Estimates, from a fitted model

For each compound: ML-estimated energy gap [eV]; ML-estimated melting point [K]; ML-estimated static dielectric constant; ML-estimated Debye temperature θ_D [K]; ML-estimated room-temperature thermal conductivity [W/(m K)]
CsSn0.7Ge0.3Br3 = 1.9 717 21.5 136 0.42
BeAl1.9Mg0.1O4 = 8.8 2076 8.6 1010 20
CsRb2Dy3GaP5 = 1.3 1533 14.2 211 1.2
H4P5PbBrI2O = 1.7 588 10.0 159 1.0
Mo0.2W0.8S2 = 2.1 1595 11.4 272 80
Te0.7As0.3C (F-43m, no. 216) = 1.6 711 8.6 165 4.7
Eu0.9Sr0.1ErCuS3 = 1.9 1537 13.9 269 1.3
GeB6 = 1.2 1523 13.0 628 37
LiAl2CuSe4 = 3.1 1330 7.8 286 2.3
TiPd0.03Pt1.97S6 = 0.9 1258 17.8 255 12
Li5Al0.91Ga0.09Se4 (P21/m) = 3.6 1259 8.8 302 2.2
Mn0.04TeTl0.96 = 0.36 744 36.7 114 0.43
Tl2Ti3O7 = 2.6 1310 33.0 328 1.7
Ge0.2Sn0.8O2 = 3.8 1824 13.2 564 32
Al0.97Ga0.03N = 6.0 2650 9.0 941 57
BaMoO6S0.95Se0.05 = 3.3 1100 10.7 285 1.7
Dy2O2CN1.85Br0.15 = 4.4 1993 11.1 317 3.9
Rb2SrNb2Se11 = 1.5 1011 11.6 166 0.60
Ba3Bi0.6Sb3.4Te9 = 0.43 1057 89 169 0.60
Ca2Ti0.1Mn0.9FeO5 = 1.7 1819 17.9 482 3.9
Sn0.942Ga0.0199Al0.0191Te = 0.28 956 133 193 2.0
Mn0.01TePb0.99 = 0.32 1185 366 167 2.1
Na0.89Cr5Cu0.11S8 = 1.1 1552 13.7 351 2.4
Na2SrO2 = 4.8 1689 11.1 462 6.5
In0.27Ga0.73N = 2.4 1950 10.5 540 33
Ca2NbFeO6 (P21/c, no. 14) = 2.0 2085 35.4 561 3.2
MgGeAs2 = 1.5 1056 12.2 296 8
CdGaBrO2 = 3.4 1324 10.8 262 3.4
Pt0.9Sc0.1As2 = 0.55 1392 27.8 330 5.3
La2Co2Se2Te3 (I4/mmm, no. 139) = 0.35 1442 22.2 209 1.0
InHg4As1.73Br4.27 = 2.0 607 16.1 122 0.36
Er1.3Sc0.7Mo3O12 = 3.4 1443 9.8 337 2.3